Machine-learned estimates follow: all values approximate what the named method would give, and none is a calculation or measurement. Some random noise has been added.

According to ML-r2SCAN+rVV10, the work of adhesion (energy per area to part the interface into relaxed surfaces, leaving the impurity where the energy is lower) for the Pt(001)/GaPO4(01-12) (berlinite structure) junction incorporating B at a coverage of 0.71 ML (remark: this method failed a lab check: a work of adhesion's change between two substrates) equals 1.51 J/m2.
Note on bulk 2H-WSe2 with an extra Na atom between lattice sites sitting right next to P on the W sublattice: binding energy (drop in energy from two distant neutral defects to one neutral pair) with ML-HSE06 is about 1.1 eV.
Estimated relaxed work of separation (impurity left on the energetically preferred surface) for Ga(010) bonded to Ta-ended TaN(10-11) (tungsten carbide structure) with 5.2e14 atoms/cm² of Cl in between (remark: this method has passed no lab check, and failed one on pairs that react) (ML-r2SCAN+rVV10): 1.2 J/m².
The predicted defect-pair binding energy (all species neutral, positive for attraction) for the nearest-neighbour configuration of an interstitial Pt atom and Nb at a site normally held by In in bixbyite In2O3, using ML-HSE06, is 0.90 eV.
For a system consisting of anti-CdI2-type Nb2C(01-11) covered first with Zr at 1/4 monolayer coverage and then with Cu(111) (remark: not checked against measurements), the ML-r2SCAN relaxed adhesion energy (work per area to split the interface, minimized over which surface keeps the impurity) is 3.0 J/m2.
ML-HSE06 puts the binding energy (drop in energy from two distant neutral defects to one neutral pair) for WSe2 (P63/mmc) with the W interstitial sitting right next to substitutional Na on the W site at about 2.2 eV.
Based on ML-HSE06, the neutral-pair binding energy (positive when the pair is more stable than its separate neutral parts) for a complex of a single Pt interstitial and the W_i defect at nearest-neighbour separation in SiGe, ordered as zinc blende (the real alloy is random) is estimated at 1.1 eV.
Checked the ML-r2SCAN work of separation (relaxed, with the impurity staying on whichever surface gives the lower energy) for CuAu(101) on TaB(111) (CrB structure) with Zr at 1/2 monolayer coverage between them (remark: not checked against measurements) and got 3.2 J/m².
ML-r2SCAN | Os(0001) on Al2O3(0001) (corundum structure) with a sheet density of 6.4e14 N atoms per cm² where the two meet (remark: not checked against measurements) | relaxed separation energy per unit area | 0.8 J/m²
